Machine-learning estimates, not calculations

compound  method  remark  interface separation energy [J/m²]
V(111) on a HfS2(0001) substrate  ML-r2SCAN+rVV10  this method failed a lab check: work of separation  2.22
CoSi(100) on a Re(10-10) substrate  ML-r2SCAN+rVV10  -  4.61
I4/mcm Mo2B(001) on Fd-3m ZnAl2O4(100)  ML-r2SCAN+rVV10  this method failed a lab check: work of separation  3.51
YGe3(010) on a LaRh2(100) substrate  ML-r2SCAN+rVV10  -  3.78